Output of a DFT surrogate for known or invented materials

Q: What does ML-HSE06 hybrid DFT give for a vacancy on the nitrogen sublattice in MgAl2GeN4 (I-42m) (remark: further charges may be stable)?
A: The (1+/0) thermodynamic transition level above the valence band edge is 3.66 eV.

Q: What does ML-r2SCAN meta-GGA give for a-SiO2/a-HfO2 (oxide layer: 75% B + 25% Mo) (remark: a learned potential made the glass; this method failed a lab check; the HfO2 is largely crystalline)?
A: The ΔVt is -0.197 V.

Q: What does ML-r2SCAN meta-GGA give for Mg15PtS16 (Im-3m)?
A: The modulus of rigidity is 55 GPa.

Task: estimate the ML-r2SCAN+rVV10 result for FrV4Sn2AtBr14 (Pmm2).
Answer: estimated band-gap energy 0.58 eV

Q: What does ML-r2SCAN+rVV10 give for the Cu(001)/TiSi(001) interface (remark: this method failed a lab check)?
A: The ideal work of separation is 3.08 J m⁻².

Task: estimate the ML-r2SCAN+rVV10 on a learned potential's paths result for arsenic interstitial migration in arsenic telluride (I2_13) (ion charge: 3, path: the easiest).
Answer: migration energy 0.49 eV

Q: What does ML-r2SCAN with HSE06 band edges give for VP4 deposited on Si(111), with Bi segregated at the interface (remark: this method failed a lab check)?
A: The n-type Schottky barrier height is 0.29 eV.

Task: estimate the ML-r2SCAN meta-GGA result for Ir2Si (P-62m).
Answer: average linear thermal expansion coefficient at 300 K 7.6 ppm/K

Q: What does ML-r2SCAN meta-GGA give for H7C7N (P-1)?
A: The static dielectric constant is 3.69.

Q: What does ML-r2SCAN+rVV10 give for Sn2SiSe4 (P2_1/c)?
A: The CBM effective mass is 0.60 m0.

Task: estimate the ML-r2SCAN+rVV10 result for Be2AlSbTe2 (Imm2) (remark: without LO-TO splitting).
Answer: ω_max(Γ) 499 cm-1

Task: estimate the ML-r2SCAN meta-GGA result for a neutral B vacancy in La2BS (Cmcm) (B-rich).
Answer: energy of formation 1.29 eV